Values estimated by a neural network for known or invented materials (not simulated directly).

formula, symmetry, system, method, formation energy [eV]
LuHfCN, #123, "neutral V_N center, nitrogen-rich environment", ML-r²SCAN, 3.60
BaLa7Pt4Au, #51, "neutral V_La center, lanthanum-rich environment", ML-r²SCAN, 1.80
LiMgGeOsO6, #34, "neutral V_O center, oxygen-rich environment", ML-r²SCAN, 3.77
ScPtB4, #55, "neutral V_B center, boron-rich environment", ML-r²SCAN, 0.38
sodium ditungstate, #2, "neutral V_Na center, sodium-rich environment", ML-r²SCAN, 5.43
Hf2SiO6, #13, "neutral V_O center, oxygen-rich environment", ML-HSE06, 6.00
BaSb2Ga2, Fddd, "neutral Ba vacancy, Ba-rich", ML-r2SCAN+rVV10, 3.45
Sc2NiGeC, #123, "neutral V_C center, carbon-rich environment", ML-r²SCAN, 0.75
Tc3Nb2N5, #166, "neutral V_N center, nitrogen-rich environment", ML-r²SCAN, 0.95
Mg2NbN3, #67, "neutral V_N center, nitrogen-rich environment", ML-r²SCAN, 3.34
SnV4Se8, F-43m, "neutral Se vacancy, Se-rich", ML-r²SCAN, 1.95
CaEu4Zn3Ge6S4, #12, "neutral V_Ge center, germanium-rich environment", ML-r²SCAN, 1.03